A fitted model's guesses for real and hypothetical materials (not calculations):

We ran ML-DFT (r2SCAN) on Zn4InGaO7 (P63/mmc) and found that its high-frequency relative permittivity is 4.15.